Machine-learning estimates, not calculations

Q: What does estimated r2SCAN+rVV10 give for ThSe(100)/ZnCr2O4(100) (remark: this method failed a lab check: work of separation)?
A: The work of separation is 3.29 J/m².

Q: What does estimated r2SCAN+rVV10 give for Im-3m W(110) on P63/mmc Na3As(0001) (remark: this method failed a lab check: work of separation)?
A: The work of separation is 1.1 J/m².

Task: estimate the estimated r2SCAN+rVV10 result for RuS2(100)/RbBr(100).
Answer: work of separation 0.3 J/m²

Q: What does estimated r2SCAN+rVV10 give for ScPt3(100)/CuInSe2(101) (remark: this method failed a lab check: work of separation)?
A: The work of separation is 2.02 J/m².

Task: estimate the estimated r2SCAN+rVV10 result for TiGe2(001)/Cu2CdGeTe4(001) (remark: this method failed a lab check: work of separation).
Answer: work of separation 1.2 J/m²

Q: What does estimated r2SCAN+rVV10 give for SiO2(001) [P4_12_12]/HfGeO4(001)?
A: The work of separation is 2.77 J/m².

Q: What does estimated r2SCAN+rVV10 give for PdGa(110)/ZnAl2S4(110) (remark: this method failed a lab check: work of separation)?
A: The work of separation is 1.08 J/m².

Task: estimate the estimated r2SCAN+rVV10 result for AuSn4(010)/Ca4P2O(001) (remark: this method failed a lab check: work of separation).
Answer: work of separation 1.18 J/m²

Q: What does estimated r2SCAN+rVV10 give for NiSi(001)/GdTaO4(001) (remark: this method failed a lab check: work of separation)?
A: The work of separation is 1.49 J/m².

Task: estimate the estimated r2SCAN+rVV10 result for Zr2InN(0001)/MgAl2O4(111) (remark: this method failed a lab check: work of separation).
Answer: work of separation 2.52 J/m²

Task: estimate the estimated r2SCAN+rVV10 result for P-62m Pd2Ge(11-21) on Fm-3m K2Te(111) (remark: this method failed a lab check: work of separation).
Answer: work of separation 0.57 J/m²

Task: estimate the estimated r2SCAN+rVV10 result for I41/a BaWO4(101) on P63/mmc Al5C3N(0001).
Answer: work of separation 0.61 J/m²

Task: estimate the estimated r2SCAN+rVV10 result for Mo2N(001)/Ba3MgNb2O9(01-11) (remark: this method failed a lab check: work of separation).
Answer: work of separation 3.06 J/m²

Task: estimate the estimated r2SCAN+rVV10 result for TiRu(100)/V3B4(110).
Answer: work of separation 4.98 J/m²

Task: estimate the estimated r2SCAN+rVV10 result for Ti4O5(100)/MoSi2(001).
Answer: work of separation 2.62 J/m²

Q: What does estimated r2SCAN+rVV10 give for TiIr3(100)/ZrMo2(100)?
A: The work of separation is 6.01 J/m².

Q: What does estimated r2SCAN+rVV10 give for CaGa2As2(10-14)/SrSi6N8(010)?
A: The work of separation is 1.08 J/m².

Task: estimate the estimated r2SCAN+rVV10 result for Zr2InN(0001)/SrZnF4(001) (remark: this method failed a lab check: work of separation).
Answer: work of separation 2.09 J/m²

Task: estimate the estimated r2SCAN+rVV10 result for SnSb2Te4(0001)/InGaO3(0001).
Answer: work of separation 0.24 J/m²

Task: estimate the estimated r2SCAN+rVV10 result for CsAu(110)/LaYO3(100).
Answer: work of separation 0.77 J/m²

Task: estimate the estimated r2SCAN+rVV10 result for Pnnm CuSe2(101) on Fm-3m Au(111).
Answer: work of separation 1 J/m²

Task: estimate the estimated r2SCAN+rVV10 result for CuS(0001)/CaMoO4(112) (remark: this method failed a lab check: work of separation).
Answer: work of separation 0.59 J/m²

Q: What does estimated r2SCAN+rVV10 give for Ta(110)/ZnTe(110) (remark: this method failed a lab check: work of separation)?
A: The work of separation is 2.02 J/m².

Q: What does estimated r2SCAN+rVV10 give for HoMg(100)/TiIr3(110)?
A: The work of separation is 4.69 J/m².

Task: estimate the estimated r2SCAN+rVV10 result for R-3m ScAlCO(01-12) on Pca21 ZrO2(100).
Answer: work of separation 1.27 J/m²

Q: What does estimated r2SCAN+rVV10 give for Sr4As2O(101)/CaMg2Sb2(10-11)?
A: The work of separation is 1.18 J/m².

Q: What does estimated r2SCAN+rVV10 give for Ru(0001)/Sn(100)?
A: The work of separation is 3.04 J/m².

Q: What does estimated r2SCAN+rVV10 give for Ir(110)/W2B(211)?
A: The work of separation is 6.09 J/m².

Q: What does estimated r2SCAN+rVV10 give for Ca(111) on BN(110) (zinc blende structure) (remark: this method failed its lab check)?
A: The work of separation is 1.49 J/m².

Task: estimate the estimated r2SCAN+rVV10 result for I4/mmm Ca4As2O(001) on I4/mmm Ba2PbO4(110).
Answer: work of separation 1.21 J/m²

Q: What does estimated r2SCAN+rVV10 give for β-YF3-structured YF3(001) covered by CuAu(101) (remark: this method failed a lab check: a work of adhesion's change between two substrates)?
A: The work of separation is 0.57 J/m².

Q: What does estimated r2SCAN+rVV10 give for LaSb(100)/CdCN2(01-12) (remark: this method failed a lab check: work of separation)?
A: The work of separation is 0.77 J/m².